crystal	space group	case	method	remark	result
titanium tellurium oxide glass (Te/(Ti+Te) = 0.37)	-	-	ML-r²SCAN+rVV10	a learned potential made the glass	energy of formation -2.46 eV atom⁻¹
ErAu/Si(100) contact, with P segregation	-	-	ML-r²SCAN with HSE06 band edges	this method failed a lab check; 4f levels left out	φ_Bn 0.15 eV
ML MoSSe (Se side down) on a Mo(110) electrode	-	-	ML-r²SCAN+rVV10 with HSE06 band edges	this method failed a lab check	φ_Bn 0.88 eV
Ag2PdO2	Immm	(011) surface	an ML model of the study of adsorption in HSE06 (starting from r²SCAN+rVV10's structures)	-	energy of hydrogen adsorption with the Heyd–Scuseria–Ernzerhof (HSE06) functional -0.97 eV
Si-Ca-O-N glass (cation ratio Si:Ca = 97:3, N/(N+O) = 0.52)	-	-	ML-r²SCAN+rVV10	a learned potential made the glass	modulus of elasticity in tension 163 GPa
La0.45Zr0.21Hf0.17Sc0.17Ox glass	-	-	ML-r²SCAN+rVV10	a learned potential made the glass	modulus of elasticity in tension 107 GPa
monoclinic NaReSiO6(001) surface	No. 14	-	ML-r²SCAN	-	valence band maximum below the vacuum level 7.71 eV
orthorhombic CoRhSn	No. 62	-	ML-GGA-PBEsol	-	shear modulus G 55 GPa